crystal, space group, case, functional, remark, result
Al2SiO5(101) (andalusite type) covered by Na(110), -, -, ML-r2SCAN+rVV10 with HSE06 band edges, -, n-type Schottky barrier height 1.6 eV
"interface of Ge with Si1−xGex (x = 0.6875), pseudomorphic on InP(001)", -, -, ML-HSE06+SOC, this method failed a lab check, valence-band offset (Ge minus Si0.3125Ge0.6875) 0.2 eV
bilayer NbS2Br2, -, -, ML-r2SCAN+rVV10, this method failed a lab check, work of adhesion 0.22 J/m2
tetragonal Ge1 In2 S1, I-42d, at 300 K, ML-r2SCAN+rVV10, -, isotopically pure lattice thermal conductivity 8 W/(m K)
rhombohedral Ca1 Ga1 O6 Sr1 Ta1, R3, -, ML-HSE06 hybrid DFT, -, estimated bandgap 5.9 eV
CaCu5-type YNi5, -, (20-21) slab, ML-r2SCAN meta-GGA, -, E_vac − EF 4.0 eV
Sc4Cu2Ni, I4/mmm, -, "ML-r2SCAN, quasi-harmonic to first order", -, r2SCAN-calculated average linear thermal expansivity at T = 300 K 13 ppm/K
Cs2BaV2O7, R-3m, -, "ML-r2SCAN, quasi-harmonic to first order", -, r2SCAN-calculated average linear thermal expansivity at T = 300 K 17 ppm/K
tetragonal C3 Mg8 N8 O4 Si1, P4/mmm, -, ML-r2SCAN+rVV10, -, electron effective mass m* 0.6 m0
"a-La2O3–ZrO2–Sc2O3 (46.6 mol% La2O3, 47.3 mol% ZrO2, 6.1 mol% Sc2O3)", -, -, ML-r2SCAN+rVV10, a learned potential made the glass, per-atom formation energy -3.7 eV atom⁻¹
HfO2, Pca21, "Au on Hf's site, in the growth that favours it most", ML-r2SCAN with HSE06 band edges, further charges may be stable, formation energy ΔEf with the Fermi level at the center of the bandgap 2.0 eV
tetragonal In1 Ni2 Sb10 Tm7, P4/mbm, -, ML-HSE06 hybrid DFT, 4f levels left out, estimated bandgap 0.0 eV
film of Li2O(111) (Fm-3m) on LaRh2(111) (Fd-3m), -, -, ML-r2SCAN+rVV10, this method failed a lab check, interfacial work of separation 1.4 J/m2
triclinic Ca1 Fe1 Ge16 Mg27, P-1, "(02-1) slab, from the bulk band edges", ML-r2SCAN meta-GGA, -, ionization potential (IP) 3.7 eV
hexagonal Mg1 O2 Sn1, P63/m, -, ML-r2SCAN meta-GGA, -, hole effective mass mh* 1.3 m0
a-Si67Te19Ge14, -, -, ML-r2SCAN+rVV10, a learned potential made the glass, modulus of elasticity 68 GPa
bilayer CdBr2, -, -, ML-r2SCAN+rVV10, this method failed a lab check, work of adhesion 0.18 J/m2
a-Se49Ga27Ge24, -, -, ML-r2SCAN with HSE06's shift, a learned potential made the glass; this method failed a lab check, estimated Tauc gap 1.1 eV
monoclinic O7 Sr3 Y2, C2/m, -, ML-r2SCAN meta-GGA, -, modulus of elasticity in shear 54 GPa
cubic Cd12 Hg3 S17 Zr1, Fm-3m, -, ML-r2SCAN meta-GGA, -, high-frequency dielectric constant 8
BeGaAsTe, R3m, "As and Ga on each other's sites, charge: 0", ML-r2SCAN meta-GGA, -, formation energy of a pair of neighbouring anti-site defects 2.6 eV
hexagonal Ga4 P1 Si2 Sn1, P-6m2, -, ML-r2SCAN meta-GGA, -, formation energy per atom 0.0 eV atom⁻¹
monoclinic B1 Fe3 Ga4 Ir1 N12 Si3, Pc, -, ML-r2SCAN meta-GGA, -, electron effective mass m* 4 m0
orthorhombic O3 Sr1 Zn2, Immm, "F substituting for O (F_{O}), in the growth that favours it most", ML-r2SCAN with HSE06 band edges, further charges may be stable, formation energy ΔEf with the Fermi level at the center of the bandgap 0.1 eV
orthorhombic Cs1 O6 Sc1 Se2, Pnma, (011) slab, ML-r2SCAN meta-GGA, -, ionization potential (IP) 5.7 eV
triclinic Al1 Ga1 Re5 V5, P-1, (110) slab, ML-DFT (PBEsol), -, γ_surf 3.1 J/m2
Sr2Ca3O10, C2/c, -, ML-rev-vdW-DF2, -, estimated bandgap 3.0 eV
amorphous Hf86Bi14 oxynitride with 31% N, -, -, ML-r2SCAN+rVV10, a learned potential made the glass, per-atom formation energy -2.8 eV atom⁻¹
KCoF3, Pm-3m, "neutral K vacancy, K-rich", ML-r2SCAN+U, -, defect formation enthalpy ΔHf 5.0 eV
amorphous La55Si41Ta4 oxynitride with 17% N, -, -, an ML model of a learned potential, -, volumetric mass density 5.2 g/cm3
Lu3AlO6, Cmc21, "Cl on O's site, in the growth that favours it most", ML-r2SCAN with HSE06 band edges, further charges may be stable, formation energy ΔEf with the Fermi level at the center of the bandgap 1.3 eV
crystalline V3AlC4 on an a-ZrO2 substrate, -, -, ML-r2SCAN meta-GGA, a learned potential made the glass; this method failed a lab check, eWF 4.1 eV